Estimated by a model fitted to DFT

ML-predicted r²SCAN+rVV10 run on niobium ditelluride (20-1) covered by Pm(0001) finished: work of interfacial separation = 2.24 J/m²
ML-predicted r²SCAN+rVV10 run on lead(111) in contact with tantalum(V) nitride (110) (remark: this method failed its lab check) finished: work of separation (WoS) = 0.82 J/m²
ML-predicted r²SCAN+rVV10 run on germanium(100) covered by HfSiS(001) (remark: this method failed a lab check: work of separation) finished: work of interfacial separation = 0.76 J/m²
ML-predicted r²SCAN+rVV10 run on tantalum oxynitride (100) covered by SrAg5(11-21) (remark: this method failed a lab check: work of separation) finished: work of interfacial separation = 1.32 J/m²
ML-predicted r²SCAN+rVV10 run on bismuth trifluoride (100) covered by lanthanum monoselenide (100) (remark: this method failed a lab check: work of separation) finished: work of interfacial separation = 1.22 J/m²
ML-predicted r²SCAN+rVV10 run on platinum monogermanide (101) covered by platinum(111) finished: work of interfacial separation = 3.45 J/m²
ML-predicted r²SCAN+rVV10 run on zirconium monogermanide (001) covered by BaNbO3(110) finished: work of interfacial separation = 1.17 J/m²
ML-predicted r²SCAN+rVV10 run on Ir2Si(010) covered by lutetium(0001) finished: work of interfacial separation = 4.73 J/m²
ML-predicted r²SCAN+rVV10 run on Pm-3m SrTl(111) on R-3 La4Ti3O12(0001) (remark: this method failed a lab check: work of separation) finished: work of interfacial separation = 1.71 J/m²
ML-predicted r²SCAN+rVV10 run on hafnium triselenide (001) covered by Lu2WO6(100) finished: work of interfacial separation = 0.37 J/m²
ML-predicted r²SCAN+rVV10 run on Ir2Si(010) covered by Gd2BiO2(001) finished: work of interfacial separation = 3.37 J/m²
ML-predicted r²SCAN+rVV10 run on CdZnTe2(100) [zincblende (110)] covered by nickel monosilicide (111) (remark: this method failed a lab check: work of separation) finished: work of interfacial separation = 1.2 J/m²
ML-predicted r²SCAN+rVV10 run on cubic zinc sulfide (100) covered by scandium monogermanide (111) (remark: this method failed a lab check: work of separation) finished: work of interfacial separation = 1.02 J/m²
ML-predicted r²SCAN+rVV10 run on Sb2Te(0001) covered by tetragonal molybdenum dioxide (101) finished: work of interfacial separation = 0.74 J/m²
ML-predicted r²SCAN+rVV10 run on P4/mmm BaNb4O6(001) on Pnma NdScO3(101) (remark: this method failed a lab check: work of separation) finished: work of interfacial separation = 2.07 J/m²
ML-predicted r²SCAN+rVV10 run on Cu2HgGeS4(001) covered by scandium monogermanide (001) (remark: this method failed a lab check: work of separation) finished: work of interfacial separation = 1.41 J/m²